P6_3/m Ti3Se4(10-10)/Pnma SrCaSn(001) interface / ML-r²SCAN+rVV10 with HSE06 band edges (remark: this method failed a lab check) / n-type SBH 0.56 eV
Fm-3m iridium(111)/Fm-3m lithium oxide (111) interface / ML-r²SCAN+rVV10 with HSE06 band edges (remark: this method failed a lab check) / n-type SBH 5.21 eV
P-3m1 silicon ditelluride (0001)/P2_1/c lead sesquioxide (10-1) interface / ML-r²SCAN+rVV10 with HSE06 band edges (remark: this method failed a lab check) / n-type SBH 0.53 eV
Fm-3m hafnium carbide (100)/Pbam Bi2Al4O9(010) interface / ML-r²SCAN+rVV10 with HSE06 band edges (remark: this method failed a lab check) / n-type SBH 1.25 eV